Estimates, from a fitted model

compound | ML-estimated resistivity [μΩ cm]
Cd<sub>8</sub>Co<sub>3</sub>Ta<sub>7</sub> 54
CrAs<sub>0.12</sub>Sb<sub>0.88</sub> 100
Mn<sub>8</sub>C 130
HfSiO 44
EuAl<sub>6</sub> 72
CrAs<sub>2</sub> (chromium diarsenide) 160
AsSZr 180
SrLuSi 140
Pm-3n La<sub>8</sub>Fe<sub>2.8</sub>Ge<sub>43.2</sub> 90
Co<sub>1.25</sub>Ge<sub>0.94</sub>As<sub>0.06</sub> 120
Ca2PtC2 76
HoCo₀.₈₇₄Ni₀.₀₄₆As 170
Gd<sub>2</sub>In<sub>5</sub> 29
I4/mmm BaB<sub>2</sub>Pt<sub>2</sub>C 73
Ca<sub>5</sub>CrPb<sub>3</sub> 150
Na(NiTe)2 140
LaAs3Cr 140
TaGePt 220
Ca<sub>3</sub>Ir<sub>4</sub>Ga<sub>13</sub> 64
Cd<sub>0.98</sub>B<sub>0.02</sub> 11
NbC<sub>0.392</sub>N<sub>0.588</sub> 34
LaNb<sub>2</sub>P<sub>2</sub> 74
Zr6GaTe2 130
LaIr 37
LuHfInC 34
GdAl0.82Si1.18 69
Y2Sb 120
RbEu(FeSb)<sub>4</sub> 180
HoFe₂Si₂ 90
Mo<sub>2</sub>P<sub>3</sub> 80
LuCo<sub>2</sub>Ge<sub>2</sub> 31
ZrGe1.9Sn0.1 59